Machine-learning estimates for materials that may not exist.

With ML-r²SCAN, we obtain for Ti3Rh2IrGa3 [#189] a bare plasma frequency ωpl of 1.83 eV.

With ML-r²SCAN, we obtain for SrLa2F11 [#65] an effective hole mass of 5.7 m_e.

With ML-r²SCAN+rVV10 with HSE06 band edges, we obtain for a Pnma NdBO3(011)/P6_3/mmc InSe(0001) junction (remark: 4f levels left out) a VBO (NdBO3 − InSe) of -0.35 eV.

With ML-HSE06, we obtain for the (10-2) surface of NaBr·2H2O [P21/c] (from the bulk band edges) an ionization potential (IP) of 7.34 eV.

With ML-r²SCAN+rVV10, we obtain for P20H24Cl4N6Zn2 [#2] an effective hole mass of 5.2 m_e.

Calculations on the In0.25Al0.6875Ga0.0625P/Al0.625Ga0.375As0.75Sb0.25 heterojunction (substrate: Zn0.125Cd0.875Se(001)) with ML-HSE06 with spin–orbit coupling (remark: this method failed a lab check) yield a VBO (In0.25Al0.6875Ga0.0625P − Al0.625Ga0.375As0.75Sb0.25) of -0.52 eV.

With ML-r²SCAN, we obtain for ordered ReGe0.5Si0.5 [#187] a formation energy of 0.01 eV atom⁻¹.

With ML-r²SCAN, we obtain for Ge2ON2 [P1] an ε(0) of 7.5.

With ML-r²SCAN, we obtain for Sr2Fe3IrSn4 [#5] a bulk modulus of 69 GPa.

With ML-r²SCAN with HSE06 band edges, we obtain for Cr on the La site (Cr_La) in LaPdCrO6 [#163] (remark: further charges may be stable) a trap level Et − Ev (+/0) of 0.98 eV.

With ML-HSE06 with spin–orbit coupling, we obtain for the In0.6875Ga0.3125As0.5625P0.4375/In0.6875Al0.3125As0.625Sb0.375 heterojunction (substrate: In0.875Al0.125As(001)) (remark: this method failed a lab check) a VBO (In0.6875Ga0.3125As0.5625P0.4375 − In0.6875Al0.3125As0.625Sb0.375) of -0.29 eV.

With ML-r²SCAN+rVV10 with HSE06 band edges, we obtain for monolayer PtS2 on Ta2Se (remark: this method failed a lab check) a φBn of 0.45 eV.

Calculations on Ge6H13InO3 [#1] with ML-r²SCAN+rVV10 yield an effective mass of electrons of 1.09 m_e.

Calculations on the (131) surface of NdCrBeB3 [Cmmm] with ML-r²SCAN yield a γ_surf of 2.02 J/m^2.

Calculations on the a-SiO2/Pb3Nb interface with ML-r²SCAN (remark: a learned potential made the glass) yield a work per unit area to separate the interface without relaxation of 0.04 J/m^2.

With ML-r²SCAN+rVV10, we obtain for In2TiTe4 [I-4] an estimated E_gap of 0.31 eV.

Calculations on CaCdP2O7 [#2] with ML-r²SCAN+U and HSE06 yield a high-frequency dielectric constant of 2.79.

With ML-r²SCAN+rVV10, we obtain for Fdd2 Ba3P4(110) deposited on P4_12_12 MgAs4(101) (remark: this method failed a lab check) a work of separation of 0.87 J/m^2.

With ML-r²SCAN, we obtain for PdGe (palladium monogermanide) [#194] an estimated E_gap of 0.00 eV.

Calculations on ordered Mg0.5Cd0.5InGaS4 [#114] with ML-r²SCAN+rVV10 (remark: without LO-TO splitting) yield a highest-frequency Γ mode without LO–TO splitting of 392 1/cm.

With ML-r²SCAN+rVV10, we obtain for amorphous Hf–Al–Ta–O (25.2 at.% Hf, 5 at.% Al, 3.4 at.% Ta and 66.4 at.% O) (remark: a learned potential made the glass) a density of 8.68 g/cc.

With ML-r²SCAN+rVV10, we obtain for Fm-3m MgO(100) deposited on Im-3m W(110) (remark: this method failed a lab check) a work of separation of 1.10 J/m^2.

With ML-r²SCAN+rVV10 with HSE06 band edges, we obtain for Al2O3(01−12) (corundum structure) covered by Mg(0001) a φBn of 3.18 eV.

Calculations on Mg5ZnSn [#123] with ML-r²SCAN yield a bulk modulus of 45.5 GPa.